Machine-learning estimates, not calculations

At the ML-r²SCAN+rVV10 level, NbAs(101) (I4$_1$md) on top of ZnTe(110) (F$\bar{4}$3m) (remark: this method failed a lab check: work of separation) shows a work of separation of 1.3 J/m².
At the ML-r²SCAN+rVV10 level, the interface between In(101) and rhenium diboride-type ReB$_2$(11$\bar{2}$0) (remark: this method has passed no lab check, and failed one on pairs that react) shows a work of separation of 2.6 J/m².
At the ML-r²SCAN+rVV10 level, LaRhO$_3$(100) (Pnma) on top of Bi$_2$Al$_4$O$_9$(010) (Pbam) shows a work of separation of 0.8 J/m².
At the ML-r²SCAN+rVV10 level, ScSe(100) (Fm$\bar{3}$m) on top of Ba$_3$Nb$_2$O$_8$(01$\bar{1}$2) (R$\bar{3}$m) (remark: this method failed a lab check: work of separation) shows a work of separation of 1 J/m².
At the ML-r²SCAN+rVV10 level, TaTe$_2$(20$\bar{1}$) (C2/m) on top of NdHg(111) (Pm$\bar{3}$m) shows a work of separation of 1.5 J/m².
At the ML-r²SCAN+rVV10 level, P-6m2 NbN(10-10) on I41/amd WB(112) shows a work of separation of 2.6 J/m².
According to ML-r²SCAN+rVV10, Ta$_5$B$_6$(010) (Cmmm) on top of MgSe$_2$(100) (Pa$\bar{3}$) (remark: this method failed a lab check: work of separation) has a work of separation of 1.4 J/m².
At the ML-r²SCAN+rVV10 level, monoclinic ScNbO4(010)/cubic Rb2PtCl6(100) shows a work of separation of 0.3 J/m².